Machine-learning estimates, not calculations

Pnma ZrPtGe(001) on P63/mmc Ti(0001) was studied in ML-predicted r²SCAN+rVV10, where its ideal work of separation (W<sub>sep</sub>) equals 4.45 J/m². cubic Al(111) on orthorhombic Ba<sub>2</sub>ZnSb<sub>2</sub>(010) was studied in ML-predicted r²SCAN+rVV10 (remark: this method failed a lab check: work of separation), where its ideal work of separation (W<sub>sep</sub>) equals 0.82 J/m². Within ML-predicted r²SCAN+rVV10, orthorhombic NiB(110) on cubic LaPd<sub>3</sub>(111) is found to have an ideal work of separation (W<sub>sep</sub>) of 2.82 J/m². Within ML-predicted r²SCAN+rVV10, orthorhombic TaNi<sub>3</sub>(010) on cubic Ta(111) is found to have an ideal work of separation (W<sub>sep</sub>) of 5.76 J/m².